Surrogate-model predictions for real and hypothetical materials:

| crystal | symmetry | theory | result |
|---|---|---|---|
| C6H18F2CoN18O4 | P1 | ML-r2SCAN+rVV10 | distance to the next conduction band of its spin 1.26 eV |
| Pd25H31O2Rh | P1 | ML-r2SCAN+rVV10 | Debye temperature 321 K |
| Ba7Au4Zn | Cm | ML-r2SCAN | reflectance (650 nm) 65.2 % |
| VReO4 | Cmmm | ML-r2SCAN+U | mean sound speed 4.30 km/s |